Neural-network predictions for possibly hypothetical materials (not calculations):

[ML-r²SCAN+rVV10] P2/c ZnWO4(110) on P3221 SiO2(01-11), fit 2 (remark: this method failed a lab check): W_sep = 1.8 J/m^2
[ML-r²SCAN+rVV10] ScPdSb(110)/Cu(111) stack (remark: this method failed a lab check): W_sep = 2.5 J/m^2